Neural-network predictions for materials that may not exist

| Compound | Symmetry | Case | Theory | Remark | Result |
|---|---|---|---|---|---|
| ordered Sn0.0625Si0.9375S2 | I-4 | - | ML-r²SCAN shifted to the HSE06 gap | - | efficiency of an ideal solar cell 0.5 μm thick by direct absorption 1.5 % |
| CuPd2Ga8 | Imma | - | ML-r2SCAN | - | permittivity at 633 nm (ε1) -17.1 |
| ordered ScHf0.5Ti1.5N3 | C2/m | - | ML-r2SCAN | - | states at the Fermi level 0.344 per eV per atom |
| CoGeNpO6 | P-31c | - | ML-r²SCAN+U | - | elastic constant (C13) 102 GPa |
| Ba3AlP3 | Cmce | Al_P center | ML-HSE06 | further charges may be stable | transition level below conduction band (+1/0) 0.75 eV |
| Pd2AuIn | P4/mmm | - | ML-r2SCAN | - | states at Fermi level 0.180 per eV per atom |
| Ge4Ni3 | P6/mmm | - | ML-r2SCAN | - | elastic constant (C13) 83 GPa |
| LiCaP | P4/nmm | - | ML-r²SCAN+rVV10 | - | hole mass (in the ab plane) 0.57 m_e |
| ScMnRh4Zn2 | P4/mmm | - | ML-r2SCAN | - | largest spin moment within a sphere 3.76 μB |
| Ti2BeFe4Si4Ru4W | P3 | - | ML-r2SCAN | - | elastic constant (C13) 152 GPa |
| AgVP2Se6 | P2/c | Va_Se[0] center, Se-rich limit | ML-r²SCAN+rVV10 | - | unrelaxed formation energy 1.22 eV |
| C7H15NO5 | P21 | - | ML-r²SCAN+rVV10 shifted to the HSE06 gap | - | estimated onset above band gap 0.105 eV |